Properties predicted by machine learning for known or invented materials (not first-principles results):

Calculations on the a-Zr<sub>0.6</sub>Sn<sub>0.4</sub>O<sub>2</sub>/Ge insulator-semiconductor interface with ML-r2SCAN with hybrid band edges (remark: a learned potential made the glass; this method failed a lab check) yield a CBO (Zr<sub>0.6</sub>Sn<sub>0.4</sub>O<sub>2</sub> relative to Ge) of 1.07 eV.

Calculations on non-crystalline 57HfO<sub>2</sub>–20.4PbO–7.5Y<sub>2</sub>O<sub>3</sub>–15.1SiO<sub>2</sub> (mol%) with ML-r2SCAN with HSE06's shift (remark: a learned potential made the glass; this method failed a lab check) yield a predicted Tauc gap of 4.17 eV.

Calculations on NbC(100)/LaInO<sub>3</sub>(100) with ML-r2SCAN+rVV10 (remark: this method failed a lab check) yield a work of separation per unit area of 1.69 J/m².

Calculations on the Os(0001)/SrO-terminated SrTiO<sub>3</sub>(001) interface with ML-r2SCAN+rVV10 with HSE06 band edges yield a Schottky barrier height for electrons of 1.75 eV.